Estimated by a model fitted to DFT

C2/m NbSb2(10-1) on P6/mmm LaGa2(0001); estimated r2SCAN+rVV10; work of interfacial separation 2.2 J/m^2
BaHBr (001) covered by Al (100); estimated r2SCAN+rVV10 (remark: this method failed a lab check: work of separation); work of interfacial separation 0.26 J/m^2
Ru2B3 (10-11) covered by AlB2 (0001); estimated r2SCAN+rVV10; work of interfacial separation 4.04 J/m^2
NbGe2 (10-10) covered by Co2MnGe (111); estimated r2SCAN+rVV10; work of interfacial separation 4.08 J/m^2
Ba3SnO (111) covered by Ni3N (0001); estimated r2SCAN+rVV10; work of interfacial separation 2.66 J/m^2
HoAs (100) covered by AlB2-type YSi2 (11-20); estimated r2SCAN+rVV10; work of interfacial separation 1.04 J/m^2
PtO2 (100) covered by AuZn (110); estimated r2SCAN+rVV10 (remark: this method failed a lab check: work of separation); work of interfacial separation 3.13 J/m^2
CaHCl (001) covered by LaPt2 (110); estimated r2SCAN+rVV10 (remark: this method failed a lab check: work of separation); work of interfacial separation 0.49 J/m^2